Machine-learning estimates (not calculations)

[ML-r²SCAN+rVV10 and r²SCAN] As₂Se₃O₂ [#160]: dimensionless Fröhlich coupling strength for electrons = 0.8